Predictions of a model fitted to DFT (not calculations).

compound, symmetry, case, method, remark, result
"amorphous SiAlON (24.6 at.% Si, 15.1 at.% Al, 37.4 at.% O and 22.9 at.% N)", -, -, ML-r2SCAN with HSE06's shift, a learned potential made the glass; this method failed a lab check, predicted Tauc gap 5.35 eV
amorphous As89La11 oxynitride with 39% N, -, -, ML-DFT-r2SCAN, a learned potential made the glass, predicted gap with tail states 2.42 eV
tetragonal Ta₄GdO₆, "P4/mmm, tetragonal", (113)-oriented surface, ML-DFT-r2SCAN, -, vacuum work function 3.48 eV
"amorphous Se-Te-Si-Ge (18 at.% Te, 12 at.% Si and 6 at.% Ge, balance Se)", -, -, an ML model of a learned potential, -, ρ 4.04 g/cc
monoclinic AlInF₄, "C2/c, monoclinic", -, ML-DFT-r2SCAN, -, shear modulus G 26.0 GPa
amorphous Nb-La-O (cation ratio Nb:La = 76:24), -, -, ML-r2SCAN+rVV10, a learned potential made the glass, ρ 4.91 g/cc
beta-CuB₄O₇, -, -, ML-DFT-r2SCAN, -, r2SCAN electronic dielectric constant 3.54
orthorhombic Ag₂Zn₉Mg₄, "Cmmm, orthorhombic", -, ML-DFT-r2SCAN, -, shear modulus G 28.6 GPa
IrP3, Im-3, S on P's site, ML-r2SCAN with HSE06 band edges, further charges may be stable, acceptor level (0/-1) above Ev 0.12 eV
monoclinic In₃NiMg, "P2₁/m, monoclinic", -, ML-DFT-r2SCAN, -, formation energy -0.12 eV/atom
rhombohedral Os₂Re₃ZrLa₂, "R3̄m, rhombohedral", (123̄2)-oriented surface, ML-DFT-r2SCAN, -, surface energy 1.98 J m-2
cubic Ga₂RuNi, "Fm3̄m, cubic", -, ML-DFT-r2SCAN, -, formation energy -0.36 eV/atom
amorphous Dy₀.₆Al₀.₄O₁.₅/SiGe gate stack, -, -, ML-r2SCAN with hybrid band edges, a learned potential made the glass; this method failed a lab check; 4f levels left out, conduction band offset (Dy₀.₆Al₀.₄O₁.₅ relative to SiGe) 2.21 eV
interface of β-Al₁.₂₅In₀.₂₅Ga₀.₅O₃ with β-AlIn₀.₂₅Ga₀.₇₅O₃ on β-Al₀.₂₅Ga₁.₇₅O₃(010), -, -, an ML model of a dielectric-dependent hybrid + spin-orbit coupling, this method failed a lab check, conduction band offset (β-AlIn₀.₂₅Ga₀.₇₅O₃ relative to β-Al₁.₂₅In₀.₂₅Ga₀.₅O₃) -0.14 eV
CaZnAs, C2/m, "Ca migration by the vacancy mechanism, charge: 3, path: the easiest", ML-r2SCAN on a learned potential's paths, -, activation energy for migration 1.08 eV
CoAl(110)/MgGa₂O₄(001) interface, -, -, ML-r2SCAN+rVV10, this method failed a lab check, ideal work of separation (W_sep) 0.93 J m-2